Estimates, from a fitted model

For each compound: ML-estimated electrical resistivity [μΩ cm]; ML-estimated Debye temperature Θ_D [kelvin]; ML-estimated highest phonon frequency [meV]; ML-estimated room-temperature thermal conductivity [W/mK]; ML-estimated volume per atom [Å³]
Fe$_{3}$I: 140 218 35.2 7.7 17.31
cobalt tetraboride (space group No. 14): 52 900 121 31.0 7.27
Tm2Mg3Si5: 50 412 47.7 17.4 19.02
Zr3CN: 61 449 75.0 21.9 14.98
Au$_{10}$K: 11 162 20.5 69 18.53
Zr0.04Hf0.96: 38 242 16.4 23.2 22.4
AuGe: 20 182 25.0 37.7 18.70
Ni$_{0.1}$Co$_{0.9}$: 8 447 34.1 92 11.19
Er0.4Y0.6: 90 204 17.7 9.8 31.9
Co$_{2}$Dy$_{2}$CaLi$_{2}$Ge$_{4}$: 72 325 44.9 6.0 18.24
PbNb$_{2}$C: 36 297 77.2 25.2 16.11
YPd2Sb2: 46 203 26.6 17.4 21.0
TiSi$_{1.94}$Ge$_{0.06}$: 18 684 53.6 47.6 14.14
GeAu$_{5}$: 24 139 18.8 30.6 16.98
AlP$_{2}$Pd$_{2}$: 34 288 59.1 24.8 15.30
FeSb$_{3}$Pd: 110 243 29.2 4.79 20.8